Estimates, from a fitted model

Ba₁.₈₅Sr₀.₁₅LuNbCe₀.₀₁₈O₆.₀₃₆ has an ML-estimated low-frequency dielectric constant of approximately 38.8.

LiNbS3 (R3c) has an ML-estimated low-frequency dielectric constant of approximately 15.5.